Surrogate-model predictions

* α-Ga (001)/α-Mg3Sb2 (0001) junction: estimated r²SCAN+rVV10 (remark: this method failed a lab check: work of separation) W_sep 1.1 J m-2
* hexagonal Nd (0001)/cubic ScPt3 (111) junction: estimated r²SCAN+rVV10 W_sep 3.45 J m-2
* P-3m1 SrMg2N2(0001) on P42/ncm AuI(001): estimated r²SCAN+rVV10 W_sep 0.34 J m-2
* Fm-3m Ag(100) on Pm-3m SrTl(111): estimated r²SCAN+rVV10 W_sep 1.62 J m-2
* Re(0001) on Y-ended YB2(0001) (aluminium diboride structure): estimated r²SCAN+rVV10 (remark: this method has passed no lab check, and failed one on pairs that react) W_sep 3.38 J m-2
* bcc Nb (110)/rhombohedral IrF3 (10-11) junction: estimated r²SCAN+rVV10 (remark: this method failed a lab check: work of separation) W_sep 4.5 J m-2
* orthorhombic RbO (011)/α-SnWO4 (010) junction: estimated r²SCAN+rVV10 W_sep 0.36 J m-2
* Pm-3n V3Si(110) on P63/mmc Ru(10-10): estimated r²SCAN+rVV10 W_sep 5.74 J m-2
* orthorhombic CaAg (001)/cubic BaNbO3 (100) junction: estimated r²SCAN+rVV10 W_sep 1.57 J m-2
* cubic LaRu2 (100)/orthorhombic Bi2TeO5 (100) junction: estimated r²SCAN+rVV10 (remark: this method failed a lab check: work of separation) W_sep 1.58 J m-2
* orthorhombic NiSi (001)/rhombohedral RbErO2 (10-14) junction: estimated r²SCAN+rVV10 (remark: this method failed a lab check: work of separation) W_sep 1.43 J m-2
* P63/mmc PdTe(10-10) on R-3m HgIn(01-12): estimated r²SCAN+rVV10 W_sep 1.12 J m-2